TiIr2Be (Fm-3m) | ML-DFT-r2SCAN | shear modulus of elasticity 142 GPa
monolayer Bi2Te3 on Cd(0001) | ML-r2SCAN+rVV10 with HSE06 band edges (remark: this method failed a lab check) | Φ_Bn -0.8 eV
a-Se₀.₅₂As₀.₂₈Te₀.₂ | ML-r2SCAN+D3 (remark: a learned potential made the glass) | formation energy 0.0 eV/atom
Fr2NaUCl6 (P321) | ML-r2SCAN+U+rVV10 | average electron effective mass 1.7 m_e
MgAl₂Si₄C₆ (P3̄m1) | ML-DFT-HSE06 | predicted electronic band gap 2.4 eV
CuTa2S4 (Pmn21), neutral S vacancy, S-rich | ML-DFT-r2SCAN | E_f 3.3 eV
Rb₃Sn₂H₉S₈ (P1̄) | ML-r2SCAN+rVV10 | valence-band hole effective mass 7 m_e
Ba9Nb2(N3)N9 (P-1) | ML-DFT-r2SCAN | ε_inf 5.9
(101̄)-oriented Be₁₂Te₂As₂P₄S surface (P2/m) | ML-r2SCAN+rVV10 | ionization potential 4.8 eV
WCu₃Sb₂ (P4mm) | ML-DFT-r2SCAN | predicted electronic band gap 0.0 eV
Sb₂SiS₆ (C2/c) | ML-DFT-HSE06 | predicted electronic band gap 2.4 eV
NaTcO4 (Pbcn), (010) surface | ML-r2SCAN+rVV10 | ionization potential 8.1 eV
Sr2ScNbO6 (Fm-3m), neutral O vacancy, O-rich | ML-DFT-r2SCAN | E_f 6.6 eV
nickel(111)/potassium bromide (110) interface | ML-r2SCAN+rVV10 with HSE06 band edges | Φ_Bn 2.1 eV
Pt3Ga (I4/mcm), (112) surface | ML-RPBE | carbon adsorption energy calculated with the RPBE functional 2.4 eV
Cd₂TeSe (P3m1) | ML-r2SCAN+rVV10 | predicted electronic band gap 0.7 eV
platinum(111)/barium oxide (110) interface | ML-r2SCAN+rVV10 with HSE06 band edges | Φ_Bn 1.5 eV
Ca₂PdGe₃ (P6̄m2) | ML-DFT-r2SCAN | formation energy -0.7 eV/atom
La₄GaH₁₂Pd₇ (P1̄) | ML-DFT-r2SCAN | predicted electronic band gap 0.0 eV
GeBrCl (R3m) | ML-DFT-r2SCAN (remark: without LO-TO splitting) | highest-frequency Γ mode without LO–TO splitting 234 cm^-1
MgSc6Ti8Te8Mo9P4 (P3m1), (02-21) surface | ML-DFT-r2SCAN | specific surface energy 1.4 J/m²
CdInSbS (Pmn2₁) | ML-DFT-r2SCAN | formation energy -0.5 eV/atom
Lu₅ScN₆ (C2/m), zirconium-for-scandium substitution (Zr_Sc) | ML-r2SCAN with HSE06 band edges (remark: further charges may be stable) | charge-state transition level (+1/0) referenced to the VBM 1.0 eV
AgZn/β-Ga₂O₃(2̄01) | ML-r2SCAN with HSE06 band edges (remark: this method failed a lab check) | Φ_Bn 0.5 eV